Estimates for ideal, clean interfaces

When Pm-3m YZn(110) on I-42d SiO2(001) is calculated with estimated r2SCAN+rVV10 (remark: this method failed a lab check: work of separation), the separation work is 2.66 J/m2.